Estimated by a model fitted to DFT

Formula	Space group	System	Method	Result
sapphire (aluminum oxide)	-	Li_Al-Cr_i associate	ML-estimated HSE06	association energy (Li_Al²⁻ + Cr_i⁺ → (Li_Al–Cr_i)⁻, isolated defects minus complex) 1.47 eV
InGaZnO4	P2/m	Li on Zn's site next to Re on Zn's site, an ordered alloy	surrogate HSE06	association energy (neutral pair from neutral constituents, isolated defects minus complex) 2.88 eV